Machine-learning estimates, not calculations

At the ML-predicted HSE06 level, the nearest-neighbour pair of an interstitial Ni atom and interstitial Fe in polar orthorhombic HfO2 (remark: shallow levels aren't counted) shows a position of the +5/+4 level above the VBM of 1.31 eV. At the estimated HSE06 level, the Ga_Al substitutional defect paired with Ta substituting for Al at nearest-neighbour distance in α-Al2O3 shows a binding energy (positive if they attract) (Ga_Al(0) + Ta_Al(-2) → Ga_Al–Ta_Al(-2)) of 0.97 eV. At the ML-predicted r2SCAN level, vacancy-assisted Sr on In sites (with V_In) [-4] in In2O3 (bixbyite) shows a migration energy of 2.25 eV. According to ML-HSE06, the Si_C substitutional defect and the Ba_Si substitutional defect side by side in 4H-SiC has a binding energy associated with Ba_Si(-2) + Si_C(0) → Ba_Si–Si_C(-2) of 0.07 eV.